According to ML-r2SCAN meta-GGA, La2ZnHfO6 [R-3] has a predicted VBM–CBM gap of 4.52 eV.